Estimated by a model fitted to DFT

| Compound | Theory | Remark | Work of separation [J/m²] |
|---|---|---|---|
| R-3c Zr3O(0001) on I4/mcm Ta5Si3(110) | ML-estimated r2SCAN+rVV10 | - | 4.1 |
| I41md TaAs(001)/Cmcm DyCl3(001) interface | ML-estimated r2SCAN+rVV10 | this method failed a lab check: work of separation | 0.6 |
| Fm-3m Li2Se(111)/P-62m CaAgAs(10-10) interface | ML-estimated r2SCAN+rVV10 | - | 0.9 |
| P4/mmm MnPt(001)/I4/mcm KN3(112) interface | ML-estimated r2SCAN+rVV10 | this method failed a lab check: work of separation | 0.5 |
| P-3m1 Sb2Te(0001)/Ibam SiSe2(100) interface | ML-estimated r2SCAN+rVV10 | this method failed a lab check: work of separation | 0.2 |
| Im-3m Fe(110)/P-3m1 CaCd2As2(10-11) interface | ML-estimated r2SCAN+rVV10 | this method failed a lab check: work of separation | 1.9 |
| P6/mmm NbB2(0001)/I4/mcm Mo5Si3(101) interface | ML-estimated r2SCAN+rVV10 | - | 4.9 |
| Pm-3m LuPd(110)/F-43m ZnSe(110) interface | ML-estimated r2SCAN+rVV10 | this method failed a lab check: work of separation | 1.6 |
| Cmce BaSiN2(010)/Fd-3m La2Zr2O7(110) interface | ML-estimated r2SCAN+rVV10 | - | 0.7 |
| I41/amd WB(112)/Pbcn FeAl3Si2(001) interface | ML-estimated r2SCAN+rVV10 | - | 3.4 |
| Pm-3m TaIr3(110) on Pnma HfSi(001) | ML-estimated r2SCAN+rVV10 | - | 4.5 |
| I-43d Y2C3(110)/Pnma SrHfO3(001) interface | ML-estimated r2SCAN+rVV10 | this method failed a lab check: work of separation | 1.8 |
| P-3m1 PtTe2(0001)/Im-3m Li(110) interface | ML-estimated r2SCAN+rVV10 | - | 1.5 |
| P42/nmc HfO2(100) on Pa-3 ZnSe2(110) | ML-estimated r2SCAN+rVV10 | - | 0.9 |
| P-3m1 Mg3Sb2(10-11)/P63mc PbI2(0001) interface | ML-estimated r2SCAN+rVV10 | - | 0.2 |
| P63/mmc AuSn(10-10)/I41md TaAs(001) interface | ML-estimated r2SCAN+rVV10 | - | 2.8 |
| P-3m1 SrMg2As2(10-11)/Cmcm AgCuS(100) interface | ML-estimated r2SCAN+rVV10 | - | 0.7 |
| Cmc21 Rb2Se3(010)/Fm-3m Ba2MgWO6(100) interface | ML-estimated r2SCAN+rVV10 | - | 0.8 |
| R-3m Sb(0001)/Pm-3m YAg(111) interface | ML-estimated r2SCAN+rVV10 | - | 2.2 |
| P63/mmc Mg(10-10)/Cmcm HfGe2(010) interface | ML-estimated r2SCAN+rVV10 | - | 1.9 |
| P4/mbm Hf3Si2(100)/P63/mmc AuSn(10-11) interface | ML-estimated r2SCAN+rVV10 | - | 2.8 |
| C2/m Hf2Te(100)/Pm-3n Nb3Pt(110) interface | ML-estimated r2SCAN+rVV10 | - | 3 |
| Im-3m Cs(100)/Pm-3m SrMg(100) interface | ML-estimated r2SCAN+rVV10 | - | 0.5 |
| Pm-3n Nb3Au(111)/Fm-3m Na2Se(111) interface | ML-estimated r2SCAN+rVV10 | this method failed a lab check: work of separation | 1 |
| P-3m1 HfS2(0001)/F-43m YPtSb(110) interface | ML-estimated r2SCAN+rVV10 | - | 0.8 |
| P63/mmc MnAs(10-10)/Fm-3m Ir(110) interface | ML-estimated r2SCAN+rVV10 | - | 3.8 |
| Pmc21 AlGaN2(010) [wurtzite (10-10)]/Fddd Ag2SeO4(001) interface | ML-estimated r2SCAN+rVV10 | - | 1.6 |
| R-3 NiTiO3(0001)/P63mc CdS(0001)B interface | ML-estimated r2SCAN+rVV10 | - | 1.5 |
| P63/m AcCl3(10-10) on R-3c ScBO3(10-14) | ML-estimated r2SCAN+rVV10 | - | 0.8 |
| Pmmn Ag3Sn(100)/Fm-3m HfO2(111) interface | ML-estimated r2SCAN+rVV10 | this method failed a lab check: work of separation | 0.6 |
| R-3 CaSnO3(10-14)/P-4m2 AlGaAs2(112) [zincblende (110)] interface | ML-estimated r2SCAN+rVV10 | - | 1.6 |
| Fd-3m Bi2Ir2O7(111)/P6/mmm ThNi2(0001) interface | ML-estimated r2SCAN+rVV10 | - | 4.7 |